Estimated by a model fitted to DFT

ZrTe₂(0001) on top of PdGa(100); surrogate r²SCAN+rVV10; work of separation: 0.81 J/m²
FeAl₃Si₂(001) on top of In₄Se₃(010); surrogate r²SCAN+rVV10 (remark: this method failed a lab check: work of separation); work of separation: 1.01 J/m²
CdCl₂(0001) on top of AlAsO₄(0001); surrogate r²SCAN+rVV10; work of separation: 0.28 J/m²
Au(100) on top of KCl(100); surrogate r²SCAN+rVV10 (remark: this method failed a lab check: work of separation); work of separation: 0.41 J/m²
Fm-3m Ir2P(111) on Pm-3m TmMg(100); surrogate r²SCAN+rVV10; work of separation: 4 J/m²
TiCoSb(110) on top of TbN(100); surrogate r²SCAN+rVV10; work of separation: 1.79 J/m²
P3121 IrGe4(0001) on P21212 Pd7Se4(110); surrogate r²SCAN+rVV10; work of separation: 2.44 J/m²
I41md NbP(001) on P-6m2 ZrTe(11-20); surrogate r²SCAN+rVV10; work of separation: 2.86 J/m²
BeO(112̄0) on top of BeO₂H₂(001); surrogate r²SCAN+rVV10; work of separation: 1.7 J/m²
Sr(111)/Mo₂N(001) stack; surrogate r²SCAN+rVV10 (remark: this method has passed no lab check, and failed one on pairs that react); work of separation: 1.7 J/m²
Be(0001)/corundum-structured In₂O₃(0001) stack; surrogate r²SCAN+rVV10 (remark: this method failed a lab check: a work of adhesion's change between two substrates); work of separation: 1.43 J/m²
HfRu(110) on top of Sr₃BiN(110); surrogate r²SCAN+rVV10 (remark: this method failed a lab check: work of separation); work of separation: 1.03 J/m²
BaPd(010) on top of OsSb₂(010); surrogate r²SCAN+rVV10 (remark: this method failed a lab check: work of separation); work of separation: 1.38 J/m²
Fd-3m ZrMo2(100) on I4/mmm HfH2(101); surrogate r²SCAN+rVV10; work of separation: 3.11 J/m²
I-42m Cu2CdSiTe4(110) on F-43m CdS(110); surrogate r²SCAN+rVV10; work of separation: 0.73 J/m²
SmRh(110) on top of AlN(112̄0); surrogate r²SCAN+rVV10 (remark: this method failed a lab check: work of separation); work of separation: 2.02 J/m²
NbAs(001) on top of BaHBr(001); surrogate r²SCAN+rVV10 (remark: this method failed a lab check: work of separation); work of separation: 0.97 J/m²
LaCuO₃(011̄2) on top of Sr₂Sn(001); surrogate r²SCAN+rVV10 (remark: this method failed a lab check: work of separation); work of separation: 3.8 J/m²
Fm-3m Yb(100) on P-3m1 MgI2(0001); surrogate r²SCAN+rVV10 (remark: this method failed a lab check: work of separation); work of separation: 0.34 J/m²
Pm-3m Ti3AlC(100) on R-3m LaCuO2(01-12); surrogate r²SCAN+rVV10 (remark: this method failed a lab check: work of separation); work of separation: 2.21 J/m²
TaSi₂(101̄1) on top of TbN(100); surrogate r²SCAN+rVV10 (remark: this method failed a lab check: work of separation); work of separation: 2.56 J/m²
rhombohedral InSe(0001) on top of NiBr₂(0001); surrogate r²SCAN+rVV10; work of separation: 0.2 J/m²
PdCu₃(110) on top of Pb(110); surrogate r²SCAN+rVV10; work of separation: 2.36 J/m²
Zr₃Te(100) on top of Zr₃O(101̄1); surrogate r²SCAN+rVV10; work of separation: 3.17 J/m²